Estimates from a network trained on simulations (not simulated directly):

crystal; space group; case; theory; remark; result
orthorhombic AuTiO2; Pmn2_1; -; ML-r2SCAN+U; -; estimated bandgap energy 0.00 eV
ZrNiRhGa; I-4m2; (114) surface; ML-DFT-r2SCAN; -; work function Φ 4.07 eV
tetragonal Cu2ZnSiS4; I-42m; neutral copper vacancy defect (Vac_{Cu}), Cu-rich; ML-DFT-r2SCAN; -; defect formation enthalpy ΔHf 0.47 eV
In0.0625Ga0.9375As0.6875Sb0.3125/In0.0625Al0.0625Ga0.875As grown on GaAs0.5Sb0.5(001); -; -; ML-HSE06 + spin-orbit coupling; this method failed a lab check; conduction band offset (In0.0625Al0.0625Ga0.875As relative to In0.0625Ga0.9375As0.6875Sb0.3125) -0.06 eV
amorphous Al86B14 oxide; -; -; ML-r2SCAN+rVV10; a learned potential made the glass; modulus of elasticity 150 GPa
In0.1875Al0.25Ga0.5625As/AlAs1−xPx (x = 0.1875) grown on In0.5625Al0.4375P(001); -; -; ML-HSE06 + spin-orbit coupling; this method failed a lab check; valence band offset (In0.1875Al0.25Ga0.5625As relative to AlAs0.8125P0.1875) 0.51 eV
gallium nitride channel with an amorphous B0.6Nd0.4O1.5 dielectric; -; -; ML-r2SCAN with hybrid band edges; "a learned potential made the glass; this method failed a lab check; 4f levels left out"; conduction band offset (B0.6Nd0.4O1.5 relative to GaN) 2.89 eV
C12H22O6Zn; P-1; -; ML-DFT-HSE06; -; estimated bandgap energy 5.66 eV
lanthanum scandate/strontium stannate grown on KTa0.5Nb0.5O3(001); -; -; an ML model of a dielectric-dependent hybrid + spin-orbit coupling; this method failed a lab check; conduction band offset (SrSnO3 relative to LaScO3) -2.46 eV
(100)-oriented monoclinic BaW2(P2O7)2 surface; C2/c; -; ML-r2SCAN+U; -; ionization potential 5.26 eV
orthorhombic Cd4Sb3AsH16Cl12; Pnma; -; ML-r2SCAN+rVV10; -; electron effective mass m* 1.02 mₑ
(111)-oriented tetragonal BaS2 surface; I4/mcm; -; ML-r2SCAN+rVV10; -; surface energy per unit area 0.59 J/m2
triclinic FrRbCd3CoS5; P1; copper atom occupying a cadmium lattice site (Cu_{Cd}); an ML model of the study of a defect (r2SCAN+rVV10, against HSE06's band edges, with one trapped carrier's self-interaction removed); further charges may be stable; defect formation energy E_f (EF at midgap, most favorable chemical potentials) 0.30 eV
tetragonal Pd5Ta4In; P4/mmm; -; ML-DFT-r2SCAN; -; heat of formation -0.33 eV atom⁻¹
ML antimonene supported on iridium oxide (110); -; -; ML-r2SCAN+rVV10; -; unrelaxed separation energy per unit area 2.43 J/m2
orthorhombic Ba3SnAs4; Pnma; -; ML-r2SCAN+rVV10; -; electron effective mass m* 0.79 mₑ